# Learned estimates of DFT results for materials that may not exist (not first-principles results)

Formula, Functional, Remark, Electron barrier [eV]
amorphous Si0.7Sr0.3O1.7 on monolayer MoTe2, ML-r2SCAN with hybrid band edges, a learned potential made the glass; this method failed a lab check, 2.41
amorphous Hf0.8Sn0.2O2 on 4H-SiC, ML-r2SCAN with hybrid band edges, a learned potential made the glass; this method failed a lab check, 0.12
amorphous Al0.7Zr0.3O1.2N0.3 on 4H-SiC, ML-r2SCAN with hybrid band edges, a learned potential made the glass; this method failed a lab check, 0.55
amorphous Y0.9Al0.1O1.5 on SiGe3, ML-r2SCAN with hybrid band edges, a learned potential made the glass; this method failed a lab check, 2.31
a-Tm₀.₉Al₀.₁O₁.₅/4H-SiC insulator-semiconductor interface, ML-r2SCAN with hybrid band edges, a learned potential made the glass; this method failed a lab check; 4f levels left out, 0.17
amorphous Nd1O0.91N0.39 on InP, ML-r2SCAN with hybrid band edges, a learned potential made the glass; this method failed a lab check; 4f levels left out, 1.34
a-La₀.₈Al₀.₂O₁.₅/1L-WSe₂ insulator-semiconductor interface, ML-r2SCAN with hybrid band edges, a learned potential made the glass; this method failed a lab check, 3.03
a-P₀.₇Ta₀.₃O₂.₅/Si insulator-semiconductor interface, ML-r2SCAN with hybrid band edges, a learned potential made the glass; this method failed a lab check, 1.97
amorphous Ta0.8Hf0.2O2.4 on GaN, ML-r2SCAN with hybrid band edges, a learned potential made the glass; this method failed a lab check, 1.36
amorphous Zr0.9Si0.1O2 on monolayer MoS2, ML-r2SCAN with hybrid band edges, a learned potential made the glass; this method failed a lab check, 1.89
a-SnO₂/1L-WSe₂ insulator-semiconductor interface, ML-r2SCAN with hybrid band edges, a learned potential made the glass; this method failed a lab check, -1.85
a-AlPrO₃/4H-SiC insulator-semiconductor interface, ML-r2SCAN with hybrid band edges, a learned potential made the glass; this method failed a lab check; 4f levels left out, 0.72
a-Ba₂Ta₂O₇/1L-WSe₂ insulator-semiconductor interface, ML-r2SCAN with hybrid band edges, a learned potential made the glass; this method failed a lab check, 2.54
a-Ti₀.₇Sc₀.₃O₁.₁₃N₀.₄₈/4H-SiC insulator-semiconductor interface, ML-r2SCAN with hybrid band edges, a learned potential made the glass; this method failed a lab check, -0.80
a-Si₀.₇Y₀.₃O₁.₈₅/Ge insulator-semiconductor interface, ML-r2SCAN with hybrid band edges, a learned potential made the glass; this method failed a lab check, 3.78
a-Hf₀.₈Be₀.₂O₁.₈/GaN insulator-semiconductor interface, ML-r2SCAN with hybrid band edges, a learned potential made the glass; this method failed a lab check, 1.99
amorphous Ca0.9Si0.1O1.1 on Si, ML-r2SCAN with hybrid band edges, a learned potential made the glass; this method failed a lab check, 1.31
a-Nb₂Sn₂O₉/4H-SiC insulator-semiconductor interface, ML-r2SCAN with hybrid band edges, a learned potential made the glass; this method failed a lab check, -0.52
a-Y₀.₈Hf₀.₂O₁.₆/GaSb insulator-semiconductor interface, ML-r2SCAN with hybrid band edges, a learned potential made the glass; this method failed a lab check, 2.16
a-Sm₀.₉Si₀.₁O₁.₅₅/InAs insulator-semiconductor interface, ML-r2SCAN with hybrid band edges, a learned potential made the glass; this method failed a lab check; 4f levels left out, 3.22
amorphous Lu0.8Si0.2O1.6 on GaN, ML-r2SCAN with hybrid band edges, a learned potential made the glass; this method failed a lab check, 1.96
amorphous Ti0.8V0.2O2.1 on 4H-SiC, ML-r2SCAN with hybrid band edges, a learned potential made the glass; this method failed a lab check, -0.40
a-Al₀.₉Si₀.₁O₁.₁₃N₀.₂₈/3C-SiC insulator-semiconductor interface, ML-r2SCAN with hybrid band edges, a learned potential made the glass; this method failed a lab check, 2.34
amorphous Nb2Hf2O9 on InGaAs2, ML-r2SCAN with hybrid band edges, a learned potential made the glass; this method failed a lab check, 1.85
a-Tm₀.₇Sr₀.₃O₁.₃₅/4H-SiC insulator-semiconductor interface, ML-r2SCAN with hybrid band edges, a learned potential made the glass; this method failed a lab check; 4f levels left out, -0.19
a-P₀.₇In₀.₃S₂.₂/GaN insulator-semiconductor interface, ML-r2SCAN with hybrid band edges, a learned potential made the glass; this method failed a lab check, 1.89
a-Ti₂Sc₂O₇/GaAs insulator-semiconductor interface, ML-r2SCAN with hybrid band edges, a learned potential made the glass; this method failed a lab check, 1.07
a-Al₀.₅Si₀.₅O₁.₅N₀.₁₇/1L-WS₂ insulator-semiconductor interface, ML-r2SCAN with hybrid band edges, a learned potential made the glass; this method failed a lab check, 2.10
a-ScYO₃/4H-SiC insulator-semiconductor interface, ML-r2SCAN with hybrid band edges, a learned potential made the glass; this method failed a lab check, 0.31
a-Zr₀.₆Sc₀.₄O₁.₅₄N₀.₁₇/GaN insulator-semiconductor interface, ML-r2SCAN with hybrid band edges, a learned potential made the glass; this method failed a lab check, 1.22
a-In₀.₆Al₀.₄O₁.₅/GaN insulator-semiconductor interface, ML-r2SCAN with hybrid band edges, a learned potential made the glass; this method failed a lab check, -0.68
a-Hf₀.₆Sc₀.₄O₁.₈/1L-MoS₂ insulator-semiconductor interface, ML-r2SCAN with hybrid band edges, a learned potential made the glass; this method failed a lab check, 2.54